Approximate values from a learned model for known or invented materials.

ML-r²SCAN+rVV10 with HSE06 band edges predicts that Pnma Ir3Si4(100) on Pnnm CaCl2(010) (remark: this method failed a lab check) has an n-type barrier height of 3.12 eV.